{"formula": "YMn2InO3F8", "sg": "P-1", "xc": "ML-r2SCAN+U", "remark": "without LO-TO splitting", "ω_max(Γ) [cm^-1]": 866}